Estimates from a network trained on simulations:

When AlCd8In7Te8As8 (Imm2) is calculated with ML-GW (G₀W₀@r2SCAN), the predicted lowest direct bandgap is 0.97 eV.
When SrRh4Sn4 (Cmmm) is calculated with ML-GGA-PBEsol, the magnetic moment per atom is 0.000 μB per atom.
We ran ML-r²SCAN on CuAs2O6 (C2/c) and found that its average volume per atom is 13.0 Å³/atom.
When the (01-1) surface of CuHfF6 (P-1) is calculated with ML-r²SCAN, the mean in-plane tensile surface stress is 0.41 N/m.
When TaRh4Ga3 (R-3m) is calculated with ML-r²SCAN, the absorption cross section per unit volume of a small sphere in water from 400 to 700 nm is 10.7 μm²/μm³.
We ran ML-r²SCAN on Ti3CuIn3Zn2 (P4) and found that its resistivity–mean free path product along the best axis is 24.6 ×10⁻¹⁶ Ω m².
When GaSb/In0.0625Ga0.9375Sb on GaSb(001) is calculated with ML-HSE06 + spin-orbit coupling, the predicted band gap of In0.0625Ga0.9375Sb is 0.497 eV.
When Ra5B4TeO14 (P4/mnc) is calculated with ML-r²SCAN, the average sound velocity is 2.36 km s⁻¹.
We ran ML-r²SCAN on SrGaZn2 (R-3m) and found that its plasmonic FOM (−Re ε/Im ε) at 633 nm is 0.34.
When Na2PuCl4F2 (C2/m) is calculated with ML-r2SCAN+rVV10, the ΔEf with SOC is -2.62 eV/atom.
When LaRbSi2 (Cmcm) is calculated with ML-r²SCAN, the specific heat capacity at constant volume cV (T = 298 K) is 0.331 J g⁻¹ K⁻¹.
When BaSe4Te2 (Pnma) is calculated with ML-r2SCAN+rVV10, the F_vib including zero-point energy at 200 K is -19.0 meV/atom.